| Crystal | Space group | Case | Functional | Remark | Result |
|---|---|---|---|---|---|
| InAlAs (In fraction 0.9375)/In0.625Al0.1875Ga0.1875As0.75Sb0.25 heterostructure, (001) orientation, at the in-plane lattice constant of InP | - | - | ML-HSE06 + spin-orbit coupling | this method failed a lab check | CBO (second layer relative to the first layer) 0.30 eV |
| Rb2SiAs2 | Ibam | - | ML-HSE06 hybrid DFT | - | ion-clamped dielectric constant 5.37 |
| YFe4C | P6/mmm | - | ML-r2SCAN meta-GGA | - | formation energy -0.08 eV/atom |
| Al5V4In6F25 | Cmmm | - | ML-r2SCAN+rVV10 | - | m_h 16.5 m₀ |
| Y2TeSe2 | R-3m | Y-site vacancy (V_Y) | ML-r2SCAN with HSE06 band edges | further charges may be stable | (1-/0) defect level above the top of the valence band 0.37 eV |
| Mg2Sc3AlAgRh | P-6m2 | - | ML-r2SCAN meta-GGA | - | formation energy -0.42 eV/atom |
| orthorhombic SrSn(111) on a tetragonal CuGaSe2(101) substrate | - | - | ML-r2SCAN+rVV10 | this method failed a lab check | work per unit area to separate the interface into two free surfaces 1.03 J/m2 |
| Pnma Mg2SiO4(100) on Pmn21 AgCu2PS4(010) | - | - | ML-r2SCAN+rVV10 | this method failed a lab check | work per unit area to separate the interface into two free surfaces 0.56 J/m2 |